Machine-learning estimates for known or invented materials:

amorphous As24Sb9Ga40Se27 by an ML model of a learned potential → density 4.9 g/cm³